Properties predicted by machine learning:

Formula & Space group & Method & Result \\
\hline
Ni25As9 & P-3, trigonal & ML-DFT-r2SCAN & ω_p 2.2 eV \\
Pd4Cu3Ga & Cmm2, orthorhombic & ML-DFT-r2SCAN & ω_p 5.1 eV \\
V6In2Cu3Te21 & P3121, trigonal & ML-r2SCAN+rVV10 & ω_p 1.0 eV \\
Mg2Au9 & C2/m, monoclinic & ML-DFT-r2SCAN & ω_p 6.7 eV \\
CaSc3Fe6Rh2 & R-3m & ML-DFT-r2SCAN & ω_p 2.9 eV \\
Sc3HfTe4 & P-3m1, trigonal & ML-DFT-r2SCAN & ω_p 2.9 eV \\
La2IrGe & P4/mmm, tetragonal & ML-DFT-r2SCAN & ω_p 4.3 eV \\
CaRh5Zn6 & Immm & ML-DFT-r2SCAN & ω_p 3.9 eV \\
MgScPt2Ga & I-4m2, tetragonal & ML-DFT-r2SCAN & ω_p 5.0 eV \\
Ti6Ni5Pt & P-1, triclinic & ML-DFT-r2SCAN & ω_p 2.5 eV \\
SnPuSe4 & P4/mmm, tetragonal & ML-r2SCAN+rVV10 & ω_p 1.9 eV \\
Y9HfZn27Co2Ir6 & R3m & ML-DFT-r2SCAN & ω_p 2.1 eV \\
Ir2WAl & I4/mmm & ML-r2SCAN, from the Fermi surface & average plasma frequency ω_p 5.6 eV \\
La4PdIr3 & Pmm2 & ML-DFT-r2SCAN & ω_p 3.6 eV \\
Y2CoHf & P4/mmm, tetragonal & ML-DFT-r2SCAN & ω_p 3.2 eV \\
Sc8RuGa2 & C2/m & ML-DFT-r2SCAN & ω_p 1.6 eV \\
VPd6Ga & P-3m1, trigonal & ML-DFT-r2SCAN & ω_p 3.0 eV \\
KTeCl6 & F-43m, cubic & ML-r2SCAN+rVV10 & ω_p 1.6 eV \\
La8CoIr2 & C2/m, monoclinic & ML-DFT-r2SCAN & ω_p 2.2 eV \\
Ce4Ni3Sb8 & P-4m2, tetragonal & ML-DFT-r2SCAN & ω_p 2.8 eV \\
Y2Zn2SnAs & Pc & ML-DFT-r2SCAN & ω_p 3.1 eV \\
Y8PtIn3Te4 & R-3m & ML-r2SCAN+rVV10 & ω_p 2.1 eV \\
Zr3Se5 & P-1 & ML-r2SCAN+rVV10 & ω_p 2.6 eV \\
N3Pt11 & Amm2 & ML-DFT-r2SCAN & ω_p 4.0 eV \\
LaTi2Al20 & Fd-3m, cubic & ML-DFT-r2SCAN & ω_p 3.0 eV \\
YScGe & P-62m, hexagonal & ML-DFT-r2SCAN & ω_p 1.7 eV \\
Al2Ni5Pt5 & Pmmm, orthorhombic & ML-DFT-r2SCAN & ω_p 4.4 eV \\
Sc6InPd & P4/mmm, tetragonal & ML-DFT-r2SCAN & ω_p 2.3 eV \\
Sc2AlNi2 & Immm & ML-DFT-r2SCAN & ω_p 4.2 eV \\
Pd3Te2 & P-421m & ML-DFT-r2SCAN & ω_p 3.5 eV \\
La5Y3Zn3Co3 & P63/mmc, hexagonal & ML-DFT-r2SCAN & ω_p 1.8 eV \\
Hf2FeIn8 & P4/mmm & ML-DFT-r2SCAN & ω_p 3.4 eV \\